Surrogate-model predictions

According to ML-r²SCAN+rVV10, Pm-3n Nb3Te(110) on I41md TaAs(103) has an interface separation energy of 3.55 J/m^2.
According to ML-r²SCAN+rVV10, cubic TiN(100) covered by tetragonal WSi2(101) has an interface separation energy of 1.69 J/m^2.
At the ML-r²SCAN+rVV10 level, the Co(0001)/MgB2(10−11) interface (remark: this method has passed no lab check, and failed one on pairs that react) shows a work of interfacial separation per unit area of 3.96 J/m^2.
According to ML-r²SCAN+rVV10, anti-Ruddlesden-Popper Ca4P2O(001) covered by hexagonal Ta2GaC(0001) (remark: this method failed a lab check: work of separation) has an interface separation energy of 1.53 J/m^2.
At the ML-r²SCAN+rVV10 level, Fm-3m PaAs(100) on P4/mbm Mo3B2(201) shows an interface separation energy of 2.95 J/m^2.
According to ML-r²SCAN+rVV10, trigonal SiTe2(01-11) covered by TaN(10-11) [P-62m] has an interface separation energy of 1.59 J/m^2.
According to ML-r²SCAN+rVV10, tetragonal Cu2CdSiTe4(001) covered by cubic RbH(110) has an interface separation energy of 0.94 J/m^2.
At the ML-r²SCAN+rVV10 level, Pm-3m BaSnO3(110) on Pnma GdScO3(001) shows an interface separation energy of 3.26 J/m^2.
According to ML-r²SCAN+rVV10, trigonal CaCd2As2(10-11) covered by fcc Rh(111) (remark: this method failed a lab check: work of separation) has an interface separation energy of 2.1 J/m^2.
According to ML-r²SCAN+rVV10, Fm-3m Pt(100) on I4/m Hf5Te4(110) has an interface separation energy of 3.11 J/m^2.
At the ML-r²SCAN+rVV10 level, tetragonal SnO2(110) covered by tetragonal CuAu(101) (remark: this method failed a lab check: work of separation) shows an interface separation energy of 1.38 J/m^2.
At the ML-r²SCAN+rVV10 level, hexagonal MoN(11-20) covered by cubic ZrIr3(111) shows an interface separation energy of 4.43 J/m^2.
At the ML-r²SCAN+rVV10 level, α-V3S(100) covered by marcasite-type NiSb2(101) shows an interface separation energy of 2.3 J/m^2.
According to ML-r²SCAN+rVV10, orthorhombic HfGeTe4(010) covered by rhombohedral RbSmO2(10-14) has an interface separation energy of 0.45 J/m^2.
According to ML-r²SCAN+rVV10, tetragonal PbTiO3(100) covered by cubic LaH2(110) (remark: this method failed a lab check: work of separation) has an interface separation energy of 2.1 J/m^2.
At the ML-r²SCAN+rVV10 level, I4/mcm Ni2B(110) on P42/nmc HfO2(100) (remark: this method failed a lab check: work of separation) shows an interface separation energy of 1.95 J/m^2.